InP/CdSe0.5S0.5 heterojunction, (110) orientation, at the in-plane lattice constant of InP
functional: ML-HSE06 + spin-orbit coupling
remark: this method failed a lab check
electron barrier from the first layer into the second: -0.25 eV

In0.0625Ga0.9375P/GaP on GaAs(001)
functional: ML-HSE06 + spin-orbit coupling
remark: this method failed a lab check
electron barrier from the first layer into the second: -0.05 eV

Ga0.25In0.75As/Al0.375In0.625As heterojunction, (001) orientation, at the in-plane lattice constant of GaAs
functional: ML-HSE06 + spin-orbit coupling
remark: this method failed a lab check
electron barrier from the first layer into the second: 0.49 eV

AlSb/GaAs0.25Sb0.75 on InAs(001)
functional: ML-HSE06 + spin-orbit coupling
remark: this method failed a lab check
electron barrier from the first layer into the second: -0.68 eV